Machine-learning estimates, not calculations

Task: estimate the ML-estimated DFT (r2SCAN) result for vanadium diffusing interstitially in ordered Si$_{0.5}$Ge$_{0.5}$ (#216) (ordered zinc-blende, q = 0).
Answer: migration barrier 1.39 eV

Q: What does ML-estimated DFT (r2SCAN) give for P diffusing interstitially in silicon carbide (SiC) (#216) (3C, q = +5)?
A: The migration barrier is 3.73 eV.

Task: estimate the estimated hybrid DFT (HSE06) result for a pair made of a Zn-for-Zr substitution and an interstitial Ni atom (Zn$_{Zr}$–Ni$_{i}$) in monoclinic zirconia (remark: shallow levels aren't counted).
Answer: ε(0/-1) − E$_{v}$ 2.66 eV

Task: estimate the surrogate hybrid DFT (HSE06) result for Pt migration by the interstitial mechanism in LaAlO3 (R-3c) (rhombohedral, charge 0).
Answer: migration barrier 1.47 eV

Q: What does ML-predicted hybrid DFT (HSE06) give for a pair made of a Fe-for-Si substitution and an interstitial H atom (Fe$_{Si}$–H$_{i}$) in quartz (silica) (#154)?
A: The complex binding energy (energy released on pairing) for Fe$_{Si}^{0}$ + H$_{i}^{+1}$ ⇌ (Fe$_{Si}$–H$_{i}$)$^{+1}$ is 0.4 eV.

Task: estimate the ML-estimated hybrid DFT (HSE06) result for a pair made of an As-for-In substitution and a Fe-for-In substitution (AsIn–FeIn) in c-indium oxide (remark: shallow levels aren't counted).
Answer: ε(+3/+2) − E$_{v}$ 0.08 eV

Q: What does ML-estimated hybrid DFT (HSE06) give for a pair made of a Ta-for-Hf substitution and an interstitial Cu atom (Ta$_{Hf}$–Cu$_{i}$) in ferroelectric orthorhombic hafnium oxide?
A: The complex binding energy (energy released on pairing) for neutral pair from neutral constituents is 0.91 eV.

Task: estimate the ML-estimated hybrid DFT (HSE06) result for a pair made of a Cu-for-Sr substitution and an interstitial F atom (Cu$_{Sr}$–F$_{i}$) in tetragonal strontium titanate.
Answer: complex binding energy (energy released on pairing) for Cu$_{Sr}^{0}$ + F$_{i}^{-1}$ ⇌ (Cu$_{Sr}$–F$_{i}$)$^{-1}$ 0.39 eV

Task: estimate the ML-estimated hybrid DFT (HSE06) result for Ge on Ti's site next to In on Ti's site in anatase TiO2 (I41/amd) (remark: shallow levels aren't counted).
Answer: ε(0/-1) − E$_{v}$ 0.85 eV

Task: estimate the ML-predicted hybrid DFT (HSE06) result for Pd on Si's site next to Te on Si's site in diamond cubic Si (Fd-3m).
Answer: complex binding energy (energy released on pairing) for E$_{F}$ = E$_{v}$ + E$_{g}$/2 1.17 eV

Task: estimate the ML-predicted hybrid DFT (HSE06) result for a pair made of a W-for-Si substitution and the O vacancy (WSi–VO) in zircon-type hafnium silicate.
Answer: complex binding energy (energy released on pairing) for W$_{Si}^{+2}$ + V$_{O}^{0}$ ⇌ (W$_{Si}$–V$_{O}$)$^{+2}$ 1.93 eV

Q: What does ML-predicted hybrid DFT (HSE06) give for Ag diffusing interstitially in lanthanum oxide (La$_{2}$O$_{3}$) (#164) (hexagonal, q = +2)?
A: The migration barrier is 0.99 eV.

Q: What does ML-hybrid DFT (HSE06) give for Re diffusing interstitially in YAG (Y$_{3}$Al$_{5}$O$_{12}$) (#230) (garnet, q = +1)?
A: The migration barrier is 1.32 eV.

Q: What does ML-hybrid DFT (HSE06) give for P on Ge's site next to Te on O's site in α-quartz GeO2 (P3121)?
A: The complex binding energy (energy released on pairing) for n-type limit, E$_{F}$ = E$_{c}$ is 1.68 eV.

Task: estimate the surrogate hybrid DFT (HSE06) result for B on Al's site next to Sr on Al's site in wurtzite AlN (P63mc) (remark: shallow levels aren't counted).
Answer: ε(+2/+1) − E$_{v}$ 0.08 eV

Q: What does estimated hybrid DFT (HSE06) give for a pair made of an interstitial Cl atom and an interstitial F atom (Cl$_{i}$–F$_{i}$) in magnesium oxide (MgO) (remark: shallow levels aren't counted)?
A: The ε(-1/-2) − E$_{v}$ is 4.67 eV.